Within ML-r²SCAN shifted to the HSE06 gap, Y2SrPuO6 in C2/m is found to have a predicted offset of the absorption onset above the band gap of 0.198 eV.
SrCe2MnS5 in I4/mcm was studied in ML-r²SCAN shifted to the HSE06 gap, where its predicted offset of the absorption onset above the band gap equals 0.152 eV.
Within ML-r²SCAN+rVV10 shifted to the HSE06 gap, GeTe3PbS6 in P-1 is found to have a predicted offset of the absorption onset above the band gap of 0.192 eV.
Within ML-r²SCAN shifted to the HSE06 gap, Zr2Be14InSi3N17 in Pbca is found to have a predicted offset of the absorption onset above the band gap of 0.544 eV.
NaCaLuF6 in P321 was studied in ML-r²SCAN shifted to the HSE06 gap, where its predicted offset of the absorption onset above the band gap equals 0.146 eV.
Within ML-r²SCAN shifted to the HSE06 gap, Y2Cu2O5 in P42/m is found to have a predicted offset of the absorption onset above the band gap of 0.078 eV.
Within ML-r²SCAN shifted to the HSE06 gap, Zn3Ta2O8 in C2/c is found to have a predicted offset of the absorption onset above the band gap of 0.147 eV.
Within ML-r²SCAN+U shifted to the HSE06 gap, SbNi2ScO6 in R3 is found to have a predicted offset of the absorption onset above the band gap of 0.380 eV.
C13H8Br2ClTaO in P-1 was studied in ML-r²SCAN+rVV10 shifted to the HSE06 gap, where its predicted offset of the absorption onset above the band gap equals 0.045 eV.
Within ML-r²SCAN shifted to the HSE06 gap, Sb3(SrO4)2 in P21/c is found to have a predicted offset of the absorption onset above the band gap of 0.537 eV.
K6IBr2H3 in C2/m was studied in ML-r²SCAN+rVV10 shifted to the HSE06 gap, where its predicted offset of the absorption onset above the band gap equals 0.101 eV.
Within ML-r²SCAN shifted to the HSE06 gap, Ba2NbGa2PO10 in R-3m is found to have a predicted offset of the absorption onset above the band gap of 0.327 eV.
Within ML-r²SCAN+U+rVV10 shifted to the HSE06 gap, C8H16CoO12 in P-1 is found to have a predicted offset of the absorption onset above the band gap of 0.191 eV.
Within ML-r²SCAN shifted to the HSE06 gap, LaZr6Ag7F34 in R-3 is found to have a predicted offset of the absorption onset above the band gap of 0.590 eV.
Ca2PtO3 in Immm was studied in ML-r²SCAN shifted to the HSE06 gap, where its predicted offset of the absorption onset above the band gap equals 1.070 eV.
Ba4GdU2Sb6S14 in P-1 was studied in ML-r²SCAN+rVV10 shifted to the HSE06 gap, where its predicted offset of the absorption onset above the band gap equals 0.212 eV.
Within ML-r²SCAN shifted to the HSE06 gap, NaCa2Cu3O6 in Fmmm is found to have a predicted offset of the absorption onset above the band gap of 0.273 eV.
Cs3PrSb2O6 in P-3m1 was studied in ML-r²SCAN+rVV10 shifted to the HSE06 gap (remark: 4f levels left out), where its predicted offset of the absorption onset above the band gap equals 0.179 eV.
Ba2Al3CaMg2Si4O16 in Pm was studied in ML-r²SCAN shifted to the HSE06 gap, where its predicted offset of the absorption onset above the band gap equals 0.468 eV.
Within ML-r²SCAN+rVV10 shifted to the HSE06 gap, Ag2ScGaSe4 in Pmn21 is found to have a predicted offset of the absorption onset above the band gap of 0.231 eV.
Within ML-r²SCAN shifted to the HSE06 gap, Sr2ZnRhO5 in Cmc21 is found to have a predicted offset of the absorption onset above the band gap of 0.068 eV.
PbSnO4 in Cmmm was studied in ML-r²SCAN shifted to the HSE06 gap, where its predicted offset of the absorption onset above the band gap equals 0.664 eV.
Within ML-r²SCAN shifted to the HSE06 gap, RbY(SO3)Cl2 in P-1 is found to have a predicted offset of the absorption onset above the band gap of 0.055 eV.
Ca12Zn3In4O21 in P63mc was studied in ML-r²SCAN shifted to the HSE06 gap, where its predicted offset of the absorption onset above the band gap equals 0.222 eV.
Within ML-r²SCAN+U shifted to the HSE06 gap, NaZnGaF6 in P-31c is found to have a predicted offset of the absorption onset above the band gap of 0.766 eV.
Sr3(P2O7)2 in P21/c was studied in ML-r²SCAN shifted to the HSE06 gap, where its predicted offset of the absorption onset above the band gap equals 0.274 eV.
Within ML-r²SCAN+rVV10 shifted to the HSE06 gap, Th6H6N9Ag3O3 in P-62c is found to have a predicted offset of the absorption onset above the band gap of 0.580 eV.
FrCoF3 in Pm-3m was studied in ML-r²SCAN+U shifted to the HSE06 gap, where its predicted offset of the absorption onset above the band gap equals 0.876 eV.
Within ML-r²SCAN shifted to the HSE06 gap, Ag2MgSiSe2S2 in C2 is found to have a predicted offset of the absorption onset above the band gap of 0.219 eV.
KNbH2Cl8 in P-1 was studied in ML-r²SCAN+rVV10 shifted to the HSE06 gap, where its predicted offset of the absorption onset above the band gap equals 0.091 eV.
C20H16MgN6O10 in P-1 was studied in ML-r²SCAN+rVV10 shifted to the HSE06 gap, where its predicted offset of the absorption onset above the band gap equals 0.048 eV.
La2RhH5 in I4mm was studied in ML-r²SCAN shifted to the HSE06 gap, where its predicted offset of the absorption onset above the band gap equals 0.241 eV.